Estimated by a model fitted to DFT

Q: What does surrogate r2SCAN+rVV10 give for orthorhombic Pt₂Ge₃(001) on orthorhombic Ti₆Ge₅(010)?
A: The ideal work of separation is 2.92 J m-2.

Q: What does surrogate r2SCAN+rVV10 give for orthorhombic PtSi(011) on B2 NdHg(110)?
A: The ideal work of separation is 2.39 J m-2.

Task: estimate the surrogate r2SCAN+rVV10 result for tetragonal TaAs(101) on monoclinic Ir₄Si₅(001).
Answer: ideal work of separation 3.02 J m-2

Task: estimate the surrogate r2SCAN+rVV10 result for tetragonal TaRu(110) on D0a Cu₃Al(100).
Answer: ideal work of separation 4.1 J m-2